Learned estimates of DFT results for materials that may not exist (not calculations).

YbCrO$_{3}$ orthochromite was studied in ML-r²SCAN+U, where its Young's modulus E equals 268 GPa. NaSbF$_{6}$ [R-3] was studied in ML-r2SCAN, where its Debye temperature θ$_{D}$ equals 230 K.